Estimated by a model fitted to DFT

1. monoclinic gadolinium niobate (010) deposited on orthorhombic Sr₃P₄ (010): surrogate r2SCAN+rVV10 ideal work of separation 0.9 J m-2
2. trigonal silicon ditelluride (0001) deposited on cubic TmIn₃ (111): surrogate r2SCAN+rVV10 ideal work of separation 1.1 J m-2
3. hexagonal niobium digermanide (101̄1) deposited on cubic LaPt₂ (111): surrogate r2SCAN+rVV10 ideal work of separation 2.8 J m-2
4. tetragonal lanthanum copper oxysulfide (102) deposited on cubic lithium bromide (100): surrogate r2SCAN+rVV10 ideal work of separation 0.7 J m-2
5. hexagonal titanium monoselenide (101̄0) deposited on cubic Ti₃AlN (100): surrogate r2SCAN+rVV10 ideal work of separation 1.9 J m-2
6. cubic Ca₃SnO (110) deposited on tetragonal AlInP₂ (100) [zincblende (110)]: surrogate r2SCAN+rVV10 ideal work of separation 1.1 J m-2
7. Fm-3m Ni(110) on Pca21 HfO2(110): surrogate r2SCAN+rVV10 (remark: this method failed a lab check: work of separation) ideal work of separation 2.6 J m-2
8. Pm-3n Mo3Ga(110) on Fm-3m LaH2(110): surrogate r2SCAN+rVV10 ideal work of separation 2.6 J m-2
9. hexagonal magnesium diboride (101̄0) deposited on rhombohedral alumina (0001): surrogate r2SCAN+rVV10 (remark: this method failed a lab check: work of separation) ideal work of separation 1.7 J m-2
10. hexagonal ThNi₂ (0001) deposited on cubic nickel monoaluminide (110): surrogate r2SCAN+rVV10 ideal work of separation 3.7 J m-2
11. hexagonal titanium (101̄0) deposited on orthorhombic V₂B₃ (111): surrogate r2SCAN+rVV10 ideal work of separation 5.3 J m-2
12. cerium (111)/wurtzite-structured beryllium oxide (112̄0) interface: surrogate r2SCAN+rVV10 (remark: this method failed a lab check: a work of adhesion's change between two substrates) ideal work of separation 1.1 J m-2
13. Im-3m Cr(111) on R-3m NaInSe2(01-12): surrogate r2SCAN+rVV10 (remark: this method failed a lab check: work of separation) ideal work of separation 2 J m-2
14. Pnma Cr3C(001) on P63/mmc Hf(10-10): surrogate r2SCAN+rVV10 ideal work of separation 5.8 J m-2
15. I4/mcm Mo2B(101) on Pnma PdSi(011): surrogate r2SCAN+rVV10 ideal work of separation 4.3 J m-2
16. cubic erbium antimonide (100) deposited on cubic lead titanate (100): surrogate r2SCAN+rVV10 (remark: this method failed a lab check: work of separation) ideal work of separation 1.2 J m-2
17. hexagonal molybdenum phosphide (101̄0) deposited on cubic TiW (110) [bcc (110)]: surrogate r2SCAN+rVV10 ideal work of separation 4.6 J m-2
18. cubic chromium (111) deposited on cubic strontium chloride (111): surrogate r2SCAN+rVV10 (remark: this method failed a lab check: work of separation) ideal work of separation 0.6 J m-2
19. tetragonal dimolybdenum boride (001) deposited on cubic YNi₂ (100): surrogate r2SCAN+rVV10 ideal work of separation 4.3 J m-2
20. orthorhombic iridium monosilicide (011) deposited on indium monoselenide (0001) (P6₃/mmc): surrogate r2SCAN+rVV10 (remark: this method failed a lab check: work of separation) ideal work of separation 0.5 J m-2
21. cubic hafnium nitride (100) deposited on hexagonal titanium silicon carbide (101̄2): surrogate r2SCAN+rVV10 ideal work of separation 3.1 J m-2
22. orthorhombic scandium digermanide (010) deposited on tetragonal CoPt (001): surrogate r2SCAN+rVV10 ideal work of separation 4.5 J m-2
23. cubic iron (110) deposited on tetragonal copper cadmium germanium selenide (103): surrogate r2SCAN+rVV10 (remark: this method failed a lab check: work of separation) ideal work of separation 2.4 J m-2
24. rhombohedral potassium lanthanum sulfide (101̄4) deposited on monoclinic Ag₂ZnSiS₄ (010): surrogate r2SCAN+rVV10 ideal work of separation 0.5 J m-2